Sr<sub>6</sub>La<sub>3</sub>Ag<sub>31</sub> (space group Pmmm) | ML-r2SCAN | magnetic moment per atom: 0.00 μB/atom